Properties predicted by machine learning for real and hypothetical materials (not calculations):

[ML-r2SCAN+rVV10 with HSE06 band edges] polar orthorhombic hafnia-type ZrO₂(110) covered by CuAu(101): n-type barrier height = 2.48 eV
[ML-r2SCAN+rVV10 with HSE06 band edges] K(110) on NaTaO3(120) (orthorhombic perovskite structure): n-type barrier height = -0.43 eV
[ML-r2SCAN+rVV10 with HSE06 band edges] MgSiN₂(010) covered by Sr(001): n-type barrier height = 2.39 eV
[ML-r2SCAN+rVV10 with HSE06 band edges] ZnO(112̄0) covered by V(110): n-type barrier height = -0.31 eV